Estimates, from a fitted model

# ML-estimated lattice part of the thermal conductivity [W/mK]
SrAg4P2, 1.0
SnAlTe₃, 1.0
Nb₀.₈₆Co₀.₉Pd₀.₁Sb, 3.3
Cu₂ScTe₂, 1.8
SnInAs, 4.2
Fe₂EuTe₂, 2.1
Eu₀.₉₄Fe₃.₈₅Ni₀.₁₅Sb₁₂.₀₈, 1.6
Ni₂BaSb₂, 2.4
NiTl₀.₉₉Ge₀.₀₁, 2.8
TiNi2P2, 6.7
CeFeS3 [Cmcm], 3.1
Ba21Cd4As18, 0.9
BiScTe₃ [Cmc2₁], 0.9
KBi₂Ag₃Te₅, 0.33
O₀.₉₉Ir₀.₀₁As₂, 3.9
NbSeFe₂, 5.3
Al₂Sr₅S₆, 2.1
CoO3, 11
CeTe2Ag, 0.9
Ti₀.₈RuSb₀.₉₈As₀.₀₂, 3.9
Ba₀.₉₇Hg₀.₀₃Te, 3.4
SbPt2Sn2, 2.1
BiNiZr, 4.4
Mn₃Al₀.₀₉₁In₀.₈₁₉C, 7.5